Values estimated by a neural network:

Formula  Symmetry  System  Theory  Result
Sn2IrHf  Cmcm, orthorhombic  -  ML-r2SCAN  density ρ 12.1 g/cm^3
InGd7O12  I2_12_12_1, orthorhombic  -  ML-r2SCAN and HSE06  elastic tensor component C12 112 GPa
Rh2NdSi2 (101)  I4/mmm, tetragonal  -  ML-r2SCAN  mean tensile surface stress (τ_11 + τ_22)/2 0.91 N/m
Pt2Al2MgO8  P-3, trigonal  -  ML-r2SCAN  predicted direct band gap 2.63 eV
V2Ti2O3  C2/m, monoclinic  -  ML-r2SCAN  elastic tensor component C33 332 GPa
Ca10Sr5SeS12O2  P-1, triclinic  -  ML-r2SCAN  tensile modulus 92 GPa
Pd6Co2Sn  P-62m  -  ML-r2SCAN  resistivity–mean free path product along the worst axis 16.3 ×10⁻¹⁶ Ω m²
ZnAgLuSi2  I-4m2, tetragonal  -  ML-r2SCAN  Debye characteristic temperature 313 K
Ba3CaPdO6  R-3c  at 300 K  ML-r2SCAN  phonon frequency below which 50% of the heat is carried 55.8 cm^-1
LuAuS2  R-3m, rhombohedral  -  ML-r2SCAN  predicted hydrostatic deformation potential of the lowest direct gap (dE/d ln V) 2.39 eV
Hf3TaC2W2  P3m1, trigonal  -  ML-r2SCAN  elastic tensor component C11 399 GPa
Sn2Ga4In  C2/c, monoclinic  -  ML-r2SCAN  solar absorptivity of the opaque material 19.2 %